Machine-learning estimates, not calculations

According to ML-HSE06, O on N's site next to Ti on Ga's site in wurtzite GaN has a binding energy of the neutral pair of 0.24 eV.

According to ML-predicted HSE06, C on O's site next to Sr on Hf's site in Hf0.5Zr0.5O2 in hafnia's polar orthorhombic form, with Hf and Zr in alternate (001) planes has a binding energy (positive if they attract) (C_O(+6) + Sr_Hf(-2) → C_O–Sr_Hf(+4)) of 2.81 eV.

At the ML-predicted HSE06 level, a Be atom occupying an Al site paired with N on the Al site in wurtzite AlN shows a binding energy for E_F pinned at the conduction band's bottom of -1.15 eV.

At the ML-predicted HSE06 level, a nearest-neighbor pair of Ca at a Zn site and a Be atom occupying a Zn site in zinc-blende ZnS shows a binding energy (positive if they attract) (Be_Zn(+1) + Ca_Zn(0) → Be_Zn–Ca_Zn(+1)) of 0.3 eV.

At the ML-HSE06 level, a vacancy of La next to interstitial Mn in hexagonal La2O3 in P-3m1 shows a pair binding energy (v_La(-3) + Mn_i(+3) → v_La–Mn_i(0)) of 3.33 eV.

According to surrogate HSE06, a Mo atom occupying an In site next to Sc in place of one In atom in bixbyite In2O3 has a binding energy in the neutral charge state of 0.05 eV.

At the ML-predicted HSE06 level, the Sc-on-Zn substitution immediately neighbouring an interstitial Zn atom in wurtzite ZnO shows a binding energy when E_F lies at the valence band's top of -0.93 eV.

At the ML-estimated HSE06 level, the C_P-Fe_In complex in zinc-blende InP in F-43m shows a binding energy (positive if they attract) (Fermi level at the valence band's top) of 0.22 eV.

According to ML-estimated HSE, La on Cu's site next to interstitial vanadium (V, which isn't a vacancy) in Cu2O in Pn-3m has an association energy (neutral pair from neutral constituents, positive if bound) of 0.82 eV.

According to ML-HSE06, Zn occupying one Si site and F substituting for O side by side in low quartz (SiO2) has a binding energy (positive if they attract) (Fermi level at mid-gap) of 4 eV.

According to estimated HSE06, a nearest-neighbor pair of niobium substituting for silicon and carbon on the nitrogen site in β-Si3N4 has an energy lowering upon pairing, C_N(-1) + Nb_Si(0) → C_N–Nb_Si(-1) of 0.13 eV.

At the surrogate HSE06 level, a single Al atom replacing C next to Sc occupying one Si site in 4H-SiC shows a binding energy (positive if they attract) (Al_C(-1) + Sc_Si(-1) → Al_C–Sc_Si(-2)) of -0.89 eV.

According to ML-estimated HSE06, the O vacancy in the first coordination shell of Fe occupying one Ti site in anatase TiO2 in I41/amd has a binding energy of the neutral pair of 3.12 eV.

According to ML-predicted HSE06, a complex of Si at a Hf site and interstitial Co in monoclinic HfO2 has a binding energy associated with Si_Hf(-2) + Co_i(0) → Si_Hf–Co_i(-2) of 1.2 eV.

At the ML-estimated HSE06 level, Sb on Ge's site next to interstitial Li in germanium shows a binding energy (positive if they attract) (Fermi level at the conduction band's bottom) of -0.08 eV.

At the ML-predicted HSE06 level, the P_Al-F_i complex in zinc-blende AlAs shows an energy gain upon P_Al(+2) + F_i(-1) → P_Al–F_i(+1) of 1.1 eV.

According to estimated HSE06, a complex of the Pt-on-C substitution and B occupying one C site at nearest-neighbour separation in diamond has a complex binding energy with E_F at mid-gap of 0.47 eV.

According to estimated HSE06, one C atom in an interstitial position as a nearest neighbour of substitutional B on the W site in tungstenite (WS2) in P63/mmc has a pair binding energy for a Fermi level at the conduction band's bottom of 2.65 eV.

According to surrogate HSE06, a manganese atom at an interstitial site beside a Co_i interstitial in c-BN has a pair binding energy at total charge +2 of 0.14 eV.

According to ML-predicted HSE06, a vacancy left by a missing As atom paired with F at a site normally held by As at nearest-neighbour distance in zinc-blende GaAs has a neutral-state association energy of 1.31 eV.

According to ML-estimated HSE06, a complex of substitutional Sr on the Zr sublattice and a Be_i interstitial in monoclinic ZrO2 has an energy lowering upon pairing, Sr_Zr(-2) + Be_i(+2) → Sr_Zr–Be_i(0) of 1.16 eV.

At the ML-HSE06 level, a nearest-neighbor pair of C substituting for Mg and Be at a Mg site in MgO in Fm-3m shows a fixed-charge binding energy for Be_Mg(0) + C_Mg(+2) → Be_Mg–C_Mg(+2) of 1.12 eV.

According to ML-predicted HSE06, the Cl_O-La_Ge pair in rutile GeO2 has a neutral-state association energy of 3.69 eV.